ML estimates for known or invented materials:

NiCO₃ (R3̄c, no. 167) was studied in ML-r2SCAN+U (remark: without LO-TO splitting), where its highest Γ-point phonon frequency equals 1451 cm-1.
Within ML-DFT (r2SCAN), the platinum–cobalt anti-site defect pair in Co₂Pt (Immm, no. 71) (charge: 0) is found to have a formation energy of a pair of neighbouring anti-site defects of 0.5 eV.
Within ML-DFT (r2SCAN), VZn₃Cu₃SnF₁₂ (R3̄, no. 148) is found to have a predicted Eg of 0.2 eV.
Within ML-DFT (r2SCAN), RhGeSiP3 (Cm) is found to have a plasma energy ħω_p of 1.4 eV.
glassy Ge₀.₀₆Si₀.₀₇Sb₀.₂Te₀.₆₇ was studied in ML-r2SCAN+D3 (remark: a learned potential made the glass), where its ΔEf equals 0.0 eV atom⁻¹.
CuBeGaF7 (P213) was studied in ML-hybrid DFT (HSE06), where its predicted Eg equals 5.1 eV.
RbCaRhCl₆ (P312, no. 149) was studied in ML-hybrid DFT (HSE06), where its predicted Eg equals 3.7 eV.
Within ML-hybrid DFT (HSE06), Se₂₄H₁₀Cl₂F₈N₄ (P1̄, no. 2) is found to have a predicted Eg of 2.4 eV.